Estimates for ideal, clean interfaces

We ran surrogate r²SCAN+rVV10 on YSi(111) grown on CaF2(110) (remark: this method failed a lab check: work of separation) and found that its work of separation is 0.79 J/m².
When Fm-3m PaAs(100) on P213 RhSi(100) is calculated with surrogate r²SCAN+rVV10, the work of separation is 2.35 J/m².
We ran surrogate r²SCAN+rVV10 on Co2Si(100) grown on Fe2B(001) and found that its work of separation is 4.86 J/m².
When CuAu(101) on LiTaO3(10−10) (lithium niobate structure) is calculated with surrogate r²SCAN+rVV10 (remark: this method failed a lab check: a work of adhesion's change between two substrates), the work of separation is 0.79 J/m².
We ran surrogate r²SCAN+rVV10 on CoPt(100) grown on LuRh2(111) and found that its work of separation is 4.02 J/m².
When PbTi3O7(001) grown on GaP(111)B is calculated with surrogate r²SCAN+rVV10, the work of separation is 1.22 J/m².
We ran surrogate r²SCAN+rVV10 on NiB(010) grown on Sr3V2O8(01-12) (remark: this method failed a lab check: work of separation) and found that its work of separation is 0.61 J/m².
We ran surrogate r²SCAN+rVV10 on W5Si3(101) grown on Hf3Ge2(110) and found that its work of separation is 4.41 J/m².
We ran surrogate r²SCAN+rVV10 on Ir2Si(001) grown on LaRu2(100) and found that its work of separation is 3.79 J/m².
When Pd4Se(001) grown on ZrW2(110) is calculated with surrogate r²SCAN+rVV10, the work of separation is 5.4 J/m².
We ran surrogate r²SCAN+rVV10 on Co(0001) in contact with orthorhombic perovskite-structured LaGaO3(010) (remark: this method failed a lab check: a work of adhesion's change between two substrates) and found that its work of separation is 1.98 J/m².
We ran surrogate r²SCAN+rVV10 on Pm-3m LiTl(100) on R-3c LaAlO3(10-14) (remark: this method failed a lab check: work of separation) and found that its work of separation is 1.09 J/m².